# Neural-network predictions for real and hypothetical materials

[ML-DFT-r2SCAN] BaTl2Pb4 [C2/m, No. 12]: estimated band gap E_g = 0.00 eV